# Predictions of a model fitted to DFT

Task: estimate the ML-r2SCAN+U result for orthorhombic MoZnPb2O6 (Imm2).
Answer: electron effective mass m* 1.79 m0

Task: estimate the ML-r2SCAN+rVV10 result for Y2O3 (110) with a Bi (0001) overlayer (remark: this method failed a lab check).
Answer: interfacial cleavage energy 0.46 J/m2

Q: What does ML-r2SCAN give for a single titanium impurity atom in cubic manganese (Mn) (P4_132)?
A: The heat of solution with respect to the pure elemental solute is -0.20 eV.

Q: What does ML-r2SCAN give for a pair of Au_Cu and Cu_Au antisite defects in monoclinic Au2CuF8 (P2_1/c) (charge: 0)?
A: The E_f (close antisite pair) is 1.55 eV.

Task: estimate the ML-r2SCAN+rVV10 with HSE06 band edges result for Mo on V's site in VO(PO4) (P4/n) (in the growth that favours it most) (remark: further charges may be stable).
Answer: ΔH_f (E_F = E_VBM + E_g/2) -0.74 eV

Q: What does ML-r2SCAN+rVV10 give for bilayer Zr2SiAsTe2 (remark: this method failed a lab check)?
A: The reversible work of separation per unit interface area is 0.412 J/m2.

Task: estimate the ML-r2SCAN with HSE06 band edges result for a Cr-on-Ga substitution in hexagonal gallium nitride (GaN) (P6_3mc) (remark: further charges may be stable).
Answer: (+/0) CTL above the VBM 2.40 eV

Q: What does ML-r2SCAN give for a (01-12)-oriented rhombohedral Ge5Ca3P8 surface (R-3m)?
A: The E_surf is 0.57 J/m2.